an ML model of a dielectric-dependent hybrid with spin–orbit coupling predicts that the junction between LaYO$_{3}$ and BaSn$_{x}$Ge$_{1-x}$O$_{3}$ (x = 0.25), pseudomorphic on BaSnO$_{3}$(001) (remark: this method failed a lab check) has an electron barrier from the first layer into the second of -4.04 eV. an ML model of a dielectric-dependent hybrid with spin–orbit coupling predicts that the junction between β-Al$_{0.25}$In$_{0.25}$Ga$_{1.5}$O$_{3}$ and β-Al$_{0.5}$Lu$_{0.25}$Ga$_{1.25}$O$_{3}$, pseudomorphic on β-Al$_{0.5}$Ga$_{1.5}$O$_{3}$(001) (remark: this method failed a lab check) has an electron barrier from the first layer into the second of 0.58 eV. an ML model of a dielectric-dependent hybrid with spin–orbit coupling predicts that the junction between K$_{x}$Na$_{1-x}$SbO$_{3}$ (x = 0.5) and KNbO$_{3}$, pseudomorphic on Na$_{0.5}$Ag$_{0.5}$SbO$_{3}$(001) (remark: this method failed a lab check) has an electron barrier from the first layer into the second of 0.98 eV. an ML model of a dielectric-dependent hybrid with spin–orbit coupling gives PbHfO3/Ca0.5Pb0.5Zr0.5Sn0.5O3 on SrTiO3(001) (remark: this method failed a lab check) an electron barrier from the first layer into the second of 1.49 eV. an ML model of a dielectric-dependent hybrid with spin–orbit coupling gives the junction between β-(Al$_{x}$Lu$_{1-x}$)$_{2}$O$_{3}$ (x = 0.125) and β-(In$_{x}$Ga$_{1-x}$)$_{2}$O$_{3}$ (x = 0.125), pseudomorphic on β-Lu$_{2}$O$_{3}$(001) (remark: this method failed a lab check) an electron barrier from the first layer into the second of -2.09 eV. an ML model of a dielectric-dependent hybrid with spin–orbit coupling gives the junction between PbZr$_{x}$Sn$_{1-x}$O$_{3}$ (x = 0.75) and AgTaO$_{3}$, pseudomorphic on SrSn$_{0.25}$Ti$_{0.75}$O$_{3}$(001) (remark: this method failed a lab check) an electron barrier from the first layer into the second of -0.13 eV. an ML model of a dielectric-dependent hybrid with spin–orbit coupling gives KTa0.75Nb0.25O3/LaAl0.5Sc0.5O3 on NdGaO3(001) (remark: this method failed a lab check) an electron barrier from the first layer into the second of 3.01 eV. an ML model of a dielectric-dependent hybrid with spin–orbit coupling gives KTaO3/Ba0.5Ca0.5Zr0.25Hf0.75O3 on SrZr0.75Sn0.25O3(001) (remark: this method failed a lab check) an electron barrier from the first layer into the second of 1.92 eV. an ML model of a dielectric-dependent hybrid with spin–orbit coupling gives the junction between LaGa$_{x}$Sc$_{1-x}$O$_{3}$ (x = 0.25) and NaSbO$_{3}$, pseudomorphic on SrTiO$_{3}$(001) (remark: this method failed a lab check) an electron barrier from the first layer into the second of -3.90 eV. an ML model of a dielectric-dependent hybrid with spin–orbit coupling gives the junction between β-Al$_{0.25}$In$_{0.25}$Ga$_{1.5}$O$_{3}$ and β-(In$_{x}$Ga$_{1-x}$)$_{2}$O$_{3}$ (x = 0.125), pseudomorphic on β-Al$_{1.25}$Ga$_{0.75}$O$_{3}$($\bar{2}$01) (remark: this method failed a lab check) an electron barrier from the first layer into the second of -0.16 eV. an ML model of a dielectric-dependent hybrid with spin–orbit coupling gives the junction between BiScO$_{3}$ and PbSnO$_{3}$, pseudomorphic on LaScO$_{3}$(001) (remark: this method failed a lab check) an electron barrier from the first layer into the second of -0.55 eV. an ML model of a dielectric-dependent hybrid with spin–orbit coupling predicts that NaNb0.75Sb0.25O3/LaGaO3 on SrTiO3(001) (remark: this method failed a lab check) has an electron barrier from the first layer into the second of 2.21 eV. an ML model of a dielectric-dependent hybrid with spin–orbit coupling gives the junction between Sr$_{0.5}$Pb$_{0.5}$Zr$_{0.25}$Ti$_{0.75}$O$_{3}$ and YScO$_{3}$, pseudomorphic on Ca$_{0.5}$Pb$_{0.5}$SnO$_{3}$(001) (remark: this method failed a lab check) an electron barrier from the first layer into the second of 3.07 eV. an ML model of a dielectric-dependent hybrid with spin–orbit coupling gives Ba0.5Sr0.5ZrO3/LaLuO3 on SrTiO3(001) (remark: this method failed a lab check) an electron barrier from the first layer into the second of 1.94 eV. an ML model of a dielectric-dependent hybrid with spin–orbit coupling gives the junction between SrTiO$_{3}$ and La$_{0.5}$Y$_{0.5}$Al$_{0.25}$Sc$_{0.75}$O$_{3}$, pseudomorphic on SrTiO$_{3}$(001) (remark: this method failed a lab check) an electron barrier from the first layer into the second of 2.76 eV. an ML model of a dielectric-dependent hybrid with spin–orbit coupling predicts that the junction between KNbO$_{3}$ and Sr$_{x}$Ca$_{1-x}$HfO$_{3}$ (x = 0.5), pseudomorphic on PbHf$_{0.75}$Sn$_{0.25}$O$_{3}$(001) (remark: this method failed a lab check) has an electron barrier from the first layer into the second of 3.01 eV. an ML model of a dielectric-dependent hybrid with spin–orbit coupling predicts that the junction between LaYO$_{3}$ and SrTi$_{x}$Ge$_{1-x}$O$_{3}$ (x = 0.25), pseudomorphic on PrScO$_{3}$(001) (remark: this method failed a lab check) has an electron barrier from the first layer into the second of -3.02 eV. an ML model of a dielectric-dependent hybrid with spin–orbit coupling gives the junction between SrTiO$_{3}$ and PbSnO$_{3}$, pseudomorphic on NaSbO$_{3}$(001) (remark: this method failed a lab check) an electron barrier from the first layer into the second of 0.10 eV. an ML model of a dielectric-dependent hybrid with spin–orbit coupling gives the junction between BaZr$_{x}$Ti$_{1-x}$O$_{3}$ (x = 0.5) and AgTa$_{x}$Nb$_{1-x}$O$_{3}$ (x = 0.5), pseudomorphic on PrScO$_{3}$(001) (remark: this method failed a lab check) an electron barrier from the first layer into the second of -0.76 eV. an ML model of a dielectric-dependent hybrid with spin–orbit coupling gives the junction between KNbO$_{3}$ and SrHfO$_{3}$, pseudomorphic on PbHfO$_{3}$(001) (remark: this method failed a lab check) an electron barrier from the first layer into the second of 2.99 eV. an ML model of a dielectric-dependent hybrid with spin–orbit coupling predicts that the junction between PbTiO$_{3}$ and BiGa$_{x}$Y$_{1-x}$O$_{3}$ (x = 0.5), pseudomorphic on LaGa$_{0.5}$Sc$_{0.5}$O$_{3}$(001) (remark: this method failed a lab check) has an electron barrier from the first layer into the second of 1.08 eV. an ML model of a dielectric-dependent hybrid with spin–orbit coupling gives the junction between Sr$_{x}$Pb$_{1-x}$TiO$_{3}$ (x = 0.5) and BiAlO$_{3}$, pseudomorphic on CaTiO$_{3}$(001) (remark: this method failed a lab check) an electron barrier from the first layer into the second of -0.09 eV. an ML model of a dielectric-dependent hybrid with spin–orbit coupling predicts that the junction between KNbO$_{3}$ and CaZrO$_{3}$, pseudomorphic on BaSnO$_{3}$(001) (remark: this method failed a lab check) has an electron barrier from the first layer into the second of 2.63 eV. an ML model of a dielectric-dependent hybrid with spin–orbit coupling predicts that the junction between β-(Al$_{x}$Ga$_{1-x}$)$_{2}$O$_{3}$ (x = 0.375) and β-Al$_{0.75}$In$_{0.5}$Ga$_{0.75}$O$_{3}$, pseudomorphic on β-Al$_{0.25}$In$_{0.25}$Ga$_{1.5}$O$_{3}$(001) (remark: this method failed a lab check) has an electron barrier from the first layer into the second of -0.48 eV. an ML model of a dielectric-dependent hybrid with spin–orbit coupling gives the junction between β-Al$_{0.25}$In$_{0.5}$Ga$_{1.25}$O$_{3}$ and β-(Al$_{x}$In$_{1-x}$)$_{2}$O$_{3}$ (x = 0.75), pseudomorphic on β-Ga$_{2}$O$_{3}$($\bar{2}$01) (remark: this method failed a lab check) an electron barrier from the first layer into the second of 1.04 eV. an ML model of a dielectric-dependent hybrid with spin–orbit coupling gives the junction between β-In$_{2}$O$_{3}$ and β-AlIn$_{x}$Ga$_{1-x}$O$_{3}$ (x = 0.25), pseudomorphic on β-Al$_{0.25}$In$_{0.25}$Ga$_{1.5}$O$_{3}$(010) (remark: this method failed a lab check) an electron barrier from the first layer into the second of 1.98 eV. an ML model of a dielectric-dependent hybrid with spin–orbit coupling gives the junction between β-Al$_{1.25}$In$_{0.5}$Ga$_{0.25}$O$_{3}$ and β-Al$_{x}$In$_{1-x}$GaO$_{3}$ (x = 0.75), pseudomorphic on β-Al$_{0.75}$In$_{0.5}$Ga$_{0.75}$O$_{3}$(010) (remark: this method failed a lab check) an electron barrier from the first layer into the second of 0.08 eV. an ML model of a dielectric-dependent hybrid with spin–orbit coupling gives the junction between SrZrO$_{3}$ and Ba$_{x}$Sr$_{1-x}$ZrO$_{3}$ (x = 0.5), pseudomorphic on KTaO$_{3}$(001) (remark: this method failed a lab check) an electron barrier from the first layer into the second of -0.31 eV. an ML model of a dielectric-dependent hybrid with spin–orbit coupling gives the junction between LaScO$_{3}$ and Ca$_{x}$Pb$_{1-x}$SnO$_{3}$ (x = 0.5), pseudomorphic on La$_{0.5}$Y$_{0.5}$Ga$_{0.75}$In$_{0.25}$O$_{3}$(001) (remark: this method failed a lab check) an electron barrier from the first layer into the second of -2.08 eV. an ML model of a dielectric-dependent hybrid with spin–orbit coupling predicts that AgTa0.75Nb0.25O3/LaAl0.25Sc0.75O3 on CaZrO3(001) (remark: this method failed a lab check) has an electron barrier from the first layer into the second of 2.75 eV. an ML model of a dielectric-dependent hybrid with spin–orbit coupling gives BaTiO3/K0.5Ag0.5Nb0.75Sb0.25O3 on SrSnO3(001) (remark: this method failed a lab check) an electron barrier from the first layer into the second of -0.33 eV. an ML model of a dielectric-dependent hybrid with spin–orbit coupling gives the junction between PbTiO$_{3}$ and Ba$_{x}$Pb$_{1-x}$TiO$_{3}$ (x = 0.5), pseudomorphic on PbHfO$_{3}$(001) (remark: this method failed a lab check) an electron barrier from the first layer into the second of -0.07 eV.